# Surrogate-model predictions for real and hypothetical materials (not simulated directly)

ML-HSE06+D3 gives rhombohedral Na3Li2Ge5P5 (R3m) a formation energy of -0.4 eV atom⁻¹. ML-HSE06 on a learned potential's paths predicts that S vacancy migration in tetragonal Zn4BeS5 (I-4m2) (ion charge: -2, path: the easiest) has an E_mig of 1.7 eV.